{"formula": "Y(0001)/CaZrO3(001) (orthorhombic perovskite structure)", "xc": "ML-r²SCAN+rVV10", "remark": "this method failed a lab check", "work of separation W_sep [J m-2]": 1.9}
{"formula": "Ti(0001)/LaPO4(010) (monazite structure)", "xc": "ML-r²SCAN+rVV10", "remark": "this method failed a lab check", "work of separation W_sep [J m-2]": 1.4}
{"formula": "Al(111)/NiSi2(110) (fluorite structure)", "xc": "ML-r²SCAN+rVV10", "remark": "this method failed a lab check", "work of separation W_sep [J m-2]": 2.0}
{"formula": "Cr(110)/Co-ended CoSi(111) (FeSi structure)", "xc": "ML-r²SCAN+rVV10", "remark": "this method failed a lab check", "work of separation W_sep [J m-2]": 4.1}